Crystal & Space group & Theory & Result \\
\hline
O8 P2 Sr3 & P2$_{1}$2$_{1}$2$_{1}$, No. 19 & ML-r2SCAN meta-GGA & vibrational free energy (1000 K) -208 meV/atom \\
Cu2GaSi & Fm-3m & ML-r2SCAN meta-GGA & volume 13.2 Å³/atom \\